README: all listed values are machine-learned estimates of what the stated method would give and should not be cited as calculations or measurements. Some random noise has been added.

Property: binding energy (neutral pair relative to its separate neutral parts, positive if bound); system: an extra F atom on the monolayer paired with an adsorbed Nb atom at nearest-neighbour distance in WSe2 monolayer; ML-predicted HSE06 value: about 4.0 eV.
With exchange and correlation described by ML-predicted HSE06, the Eb (neutral pair from neutral constituents, energy cost of separating the pair) for the Au–Co complex (Auᵢ–Coᵢ) in 3C-GaP is 1.74 eV.
System: Au(111) on Ga2O3(11-20) (corundum type) with Ti at a coverage of 1/4 ML trapped beneath the film (remark: not checked against measurements); functional: ML-predicted r2SCAN; relaxed separation work (lower of the values for leaving the impurity on the film or on the substrate): about 1.1 J/m^2.
The short answer is that the ML-predicted HSE06 pairing energy (neutral defects, positive means attraction) for a sulfur dopant on a germanium site complexed with a chromium dopant on a silicon site in zinc-blende SiGe (an ordered alloy) is 2.50 eV.
Q: What is the ML-predicted r2SCAN dopant segregation energy (best interface site relative to the semiconductor interior, negative if the interface is preferred) for the Ta interstitial at the Ge(001) face beneath a layer of ZrSi2 (remark: an idealized interface)? A: -3.3 eV.
For an extra Cl atom between lattice sites bound to a complex of one vacancy and four C on adjoining lattice sites in Si (remark: all defects neutral), we find the ML-predicted HSE06 stepwise interstitial binding energy to be about 3.5 eV.
The relaxed work of adhesion for the TiAl(101)/CrB-structured TaB(111) interface after the addition of 11.7 atoms/nm² of Al (remark: this method has passed no lab check, and failed one on pairs that react), according to ML-predicted r2SCAN+rVV10, is about 3.2 J/m^2.
System: the Nb_i defect at the interface that Si(001) forms with Ta2Ni (relaxed from COD 1524530) (remark: an idealized interface); functional: ML-predicted r2SCAN; bulk-to-interface transfer energy (dopant energy at the best interface site minus that in the semiconductor): -1.7 eV.
According to ML-predicted r2SCAN, the bulk-to-interface transfer energy (dopant energy at the best interface site minus that in the semiconductor) for the WB (relaxed from COD 9008954)/Si(001) heterointerface hosting substitutional Sb on the Si site (remark: an idealized interface) equals -0.23 eV.
As for B-terminated CuAl2-structured Ta2B(001) covered first with 7.0 F atoms per square nanometre and then with Cd(0001) (remark: not checked against measurements), the work of separation (relaxed, with the impurity staying on whichever surface gives the lower energy) with ML-predicted r2SCAN comes out at 0.38 J/m^2.
At the ML-predicted HSE06 level, the complex binding energy (neutral defects, positive = bound) for the (H_i–F_Ge) defect complex in zinc-blende GeSi (an ordered alloy) is 2.1 eV.
